Surrogate-model predictions for known or invented materials:

We ran ML-r²SCAN on strontium orthotellurate (P2<sub>1</sub>/c) and found that its energy of zero-point lattice vibrations is 58.0 meV/atom. When Ag3AlV2O8 (Cmc21) is calculated with ML-r2SCAN+U, the energy of zero-point lattice vibrations is 64.1 meV/atom. When GaCoLa<sub>2</sub>O<sub>6</sub> (P2<sub>1</sub>/c) is calculated with ML-r2SCAN+U, the energy of zero-point lattice vibrations is 61.3 meV/atom. We ran ML-r2SCAN+rVV10 on Zn<sub>3</sub>Al<sub>6</sub>Cs<sub>2</sub>Se<sub>7</sub>O<sub>6</sub> (P1) and found that its energy of zero-point lattice vibrations is 51.3 meV/atom. We ran ML-r2SCAN+rVV10 on TiThS<sub>4</sub> (C2/m) and found that its energy of zero-point lattice vibrations is 38.0 meV/atom. When Cd<sub>3</sub>Sb<sub>2</sub>S<sub>2</sub> (C2/m) is calculated with ML-r²SCAN, the energy of zero-point lattice vibrations is 24.0 meV/atom. We ran ML-r²SCAN on gallium trifluoride (P6<sub>3</sub>/m) and found that its energy of zero-point lattice vibrations is 59.1 meV/atom. We ran ML-r²SCAN on Ti2CuAl3 (R-3m) and found that its energy of zero-point lattice vibrations is 45.1 meV/atom.